compound, symmetry, system, method, remark, result
KAu3Se2(0001) surface, #164, from the bulk band edges, ML-HSE06 hybrid DFT, -, ionization potential 4.35 eV
"Au3Sr gate electrode on ZrO2, with 4.5 O/nm² at the interface", -, -, ML-r2SCAN meta-GGA, a learned potential made the glass, unrelaxed work of separation 2.87 J/m²
Ni2FeSi, Fm-3m, -, ML-r2SCAN meta-GGA, -, resistivity at 300 K 20.1 μΩ cm
Li5CeAlCoH14, #12, temperature: 300 K, ML-r2SCAN meta-GGA, -, isotopically pure lattice thermal conductivity 4.2 W/(m K)
TiN (100) contact to 1L-ZrS2, -, -, ML-r²SCAN+rVV10, -, unrelaxed work of separation 1.13 J/m²
Zn3ZrTi2N6(1 0 -2) surface, #2, -, ML-r2SCAN meta-GGA, -, ionization potential 4.69 eV
La2YO3ClF2, #164, -, ML-r²SCAN+rVV10, -, energy of formation -3.92 eV per atom
Ag (001)/Ti-terminated aluminium diboride-type TiB2 (0001) interface, -, -, ML-r²SCAN+rVV10, this method failed a lab check, work of separation 3.33 J/m²